Formula	Space group	Case	Method	Result
K3Pb3US8	R-3m	-	ML-r2SCAN+rVV10	energy of formation -1.13 eV per atom
(11-22)-oriented hexagonal lutetium nickel oxide LuNiO2 surface	P63/mcm	from the bulk band edges	ML-hybrid DFT (HSE06)	ionization potential 4.81 eV